Estimates for ideal, clean interfaces

Q: What does ML-estimated r²SCAN+rVV10 give for P21 HfZrO4 (001) [ferroelectric hafnia (100)]/R-3c TeO3 (01-12)?
A: The ideal work of separation (W_sep) is 2.95 J/m^2.

Task: estimate the ML-estimated r²SCAN+rVV10 result for a CoAl (110)/zircon-type YVO4 (100) stack (remark: this method failed a lab check: a work of adhesion's change between two substrates).
Answer: separation work 1 J/m^2

Q: What does ML-estimated r²SCAN+rVV10 give for Fm-3m Cu (111)/Cmcm ZrSi (111)?
A: The ideal work of separation (W_sep) is 2.92 J/m^2.

Task: estimate the ML-estimated r²SCAN+rVV10 result for P6/mmm ThNi2 (10-10)/R-3m RbSmSe2 (10-14) (remark: this method failed a lab check: work of separation).
Answer: ideal work of separation (W_sep) 1.49 J/m^2